Formula & Space group & Case & Method & Result \\
\hline
monoclinic LiBeN & P2$_{1}$/c, no. 14 & calculated at 300 K & ML-r2SCAN & lattice thermal conductivity 18.5 W/(m K) \\
tetragonal Co$_{12}$Pd$_{4}$N$_{3}$ & P4/mmm, no. 123 & - & ML-r2SCAN & size of the spin polarisation at Fermi level 70.1 % \\
HfPdCu2Zn & P21/m & - & ML-r2SCAN & spin polarisation at Fermi level 4 % \\
orthorhombic BaRh$_{2}$NiO$_{5}$ & Immm, no. 71 & calculated at 300 K & ML-r²SCAN+U & median free path (heat carriers) 23.2 nm \\